Values estimated by a neural network.

Bi1 S1 Sb1 in C2/m by ML-r2SCAN+rVV10 → plasma frequency 2.09 eV